ML-r²SCAN predicts that In22.4Ga12Zn7O58.6 glass (remark: a learned potential made the glass) has a static dielectric constant of 14.5. ML-r²SCAN gives amorphous As41Se59 (remark: a learned potential made the glass) a static dielectric constant of 11.2.